Estimated by a model fitted to DFT

cubic Pd₃Sn(111) with a bcc Cr(111) overlayer
functional: ML-r2SCAN+rVV10
work of separation: 3.1 J/m²

cubic Laves phase PrPt₂(110) with a fcc Au(111) overlayer
functional: ML-r2SCAN+rVV10
work of separation: 2.65 J/m²

MAX-phase Ti₂GaN(0001) with a TaN(10-11) [P-6m2] overlayer
functional: ML-r2SCAN+rVV10
work of separation: 4.33 J/m²

rhombohedral Sb₂Te₃(0001) with a cubic GaP(110) overlayer
functional: ML-r2SCAN+rVV10
work of separation: 0.28 J/m²

C-terminated W₂C(110) covered by Sc(0001)
functional: ML-r2SCAN+rVV10
remark: this method has passed no lab check, and failed one on pairs that react
work of separation: 4.23 J/m²

cubic BaZrO₃(100) with a NaCl-type ThGe(100) overlayer
functional: ML-r2SCAN+rVV10
remark: this method failed a lab check: work of separation
work of separation: 1.69 J/m²

orthorhombic CaTiO₃(001) with an orthorhombic ScSi(111) overlayer
functional: ML-r2SCAN+rVV10
remark: this method failed a lab check: work of separation
work of separation: 1.55 J/m²

rocksaline MgMoN₂(10-10) with a c-BN(111)B overlayer
functional: ML-r2SCAN+rVV10
work of separation: 1.93 J/m²

hexagonal Co(10-10) with a hexagonal YGa₂(11-20) overlayer
functional: ML-r2SCAN+rVV10
work of separation: 3.21 J/m²

orthorhombic Rb₂Se₃(110) with a cubic LaH₂(111) overlayer
functional: ML-r2SCAN+rVV10
remark: this method failed a lab check: work of separation
work of separation: 1.54 J/m²

Li(110) on In2O3(01−12) (corundum structure)
functional: ML-r2SCAN+rVV10
remark: this method failed a lab check: a work of adhesion's change between two substrates
work of separation: 2.32 J/m²

NiSi(210) covered by Au(111)
functional: ML-r2SCAN+rVV10
remark: this method has passed no lab check, and failed one on pairs that react
work of separation: 2.55 J/m²

cubic Co₂MnGa(110) with a hexagonal Hf₅Al₃N(10-10) overlayer
functional: ML-r2SCAN+rVV10
work of separation: 3.86 J/m²

chalcopyrite CuAlTe₂(001) with a D022 NbGa₃(001) overlayer
functional: ML-r2SCAN+rVV10
remark: this method failed a lab check: work of separation
work of separation: 1.63 J/m²

c-BN(110) with a bcc V(111) overlayer
functional: ML-r2SCAN+rVV10
remark: this method failed a lab check: work of separation
work of separation: 3.14 J/m²

trigonal Si₃N₄(10-10) with an orthorhombic BaAu₂P₄(001) overlayer
functional: ML-r2SCAN+rVV10
work of separation: 1.93 J/m²